Estimates, from a fitted model

For each compound: ML-estimated coefficient of thermal conductivity [W m⁻¹ K⁻¹]; ML-estimated formation enthalpy [eV/atom]; ML-estimated Debye temperature [kelvin]
Ta3Se4: 1.71, -0.8, 236
DyHg4B3O10: 1.51, -1.9, 250
Ba2Tb2Bi3: 1.03, -1.1, 157
Nb0.9Y0.1C0.94: 27.8, -0.70, 733
Mg2Ti3Si4: 11.7, -0.49, 575
GdBiSe3: 0.73, -1.2, 186
Ca4ErGa3O10: 2.58, -3.0, 453
InSiSe3: 1.32, -0.59, 200
Nd2Mn3Sb4Se12 (C2/m, No. 12): 0.79, -0.8, 199
SrSc2O4: 4.48, -3.7, 582
Pt11As8: 13.5, -0.36, 215
Ce2.5Zr2.5B3Au: 5.0, -0.59, 278
NiSn3P4: 15.4, -0.20, 312
AgBiO: 3.46, -0.49, 140
CsCd2I5: 0.352, -1.0, 99.7
K6Ag15SbTe12: 0.252, -0.44, 131